The tabulated ML-estimated melting temperature T_m of MoSi is 2202 K.
TeO is characterized by a room-temperature ML-estimated melting temperature T_m of 937 kelvins.